Machine-learning estimates, not calculations

Formula & Method & Remark & Separation work [J/m^2] \\
\hline
NbRh3(100)/Dy(10-10) & estimated r²SCAN+rVV10 & - & 4.16 \\
P63/mmc V2AlC(0001) on Pbcn V2C(110) & estimated r²SCAN+rVV10 & - & 4.91 \\
Pm-3m NbIr3(100) on Pm-3m LaMg(100) & estimated r²SCAN+rVV10 & - & 4.27 \\
MgAl2O4(100)/KF(100) & estimated r²SCAN+rVV10 & - & 0.9 \\
Cu(111)/MnF2(101) & estimated r²SCAN+rVV10 & this method failed a lab check: work of separation & 0.7 \\
Fm-3m K2Te(110) on Pnma LaScO3(100) & estimated r²SCAN+rVV10 & - & 0.81 \\
hexagonal La(0001)/CaCO3(0001) & estimated r²SCAN+rVV10 & this method failed a lab check: work of separation & 0.83 \\
Ti8C5(0001)/Ta3AlC2(0001) & estimated r²SCAN+rVV10 & - & 6.08 \\
Pnnm OsAs2(010) on R-3c LaAlO3(10-14) & estimated r²SCAN+rVV10 & - & 1 \\
TiB(101)/CaAg(111) & estimated r²SCAN+rVV10 & - & 2.31 \\
ScPtSb(110)/Ba5Sb4(201) & estimated r²SCAN+rVV10 & - & 1.43 \\
Pmmn Cu3Al(100) on P4/mmm CoPt(100) & estimated r²SCAN+rVV10 & - & 3.65 \\